These calculated values have been blurred a little, so none is exact.

In this work, the complex binding energy ((Mg_Si-N_C)^{0} formed from Mg_Si^{1-} + N_C^{1+}, positive if bound) for N incorporated on the C sublattice next to Mg incorporated on the Si sublattice in 4H-carborundum (P63mc) at the approximate HSE06 level is about 1.4 eV.
With approximate HSE06, the complex binding energy ((N_O-Cu_i)^{0} formed from N_O^{1-} + Cu_i^{1+}, positive if bound) for Cu in an interstitial position next to N incorporated on the O sublattice in monoclinic hafnium(IV) oxide (P21/c) is about 1.10 eV.
According to approximate HSE06, the complex binding energy (EF at the VBM, positive if bound) for S incorporated on the As sublattice next to antisite Ga on the As sublattice in zincblende gallium monoarsenide (F-43m) equals -0.4 eV.
In the case of H in an interstitial position next to a missing Zn atom in zincblende zinc monoselenide (F-43m), the complex binding energy (neutral defects, positive if bound) from approximate HSE06 is 3.13 eV.
What does approximate r²SCAN+rVV10 with HSE06 band edges give for the conduction band discontinuity ΔEc (positive if higher in YF3) of Pnma YF3(101) on P41212 TeO2(110)? 2.7 eV.
Applied to Y incorporated on the Hf sublattice next to F incorporated on the O sublattice in baddeleyite-type hafnium(IV) oxide, approximate HSE06 gives the complex binding energy (neutral defects, positive if bound) as about 5.66 eV.
System: Ru alloyed with S (T = 650 K); functional: approximate r2SCAN; GB segregation energy at the energetically preferred site: about -1.62 eV.
Based on approximate r2SCAN, the upper bound to the energy barrier for 2D migration in the (0 1 0) plane for Na_i migration in hafnium zirconate (HfZrO4) (Pc, ordered ferroelectric, 1+ charge state) is estimated at about 2.17 eV.
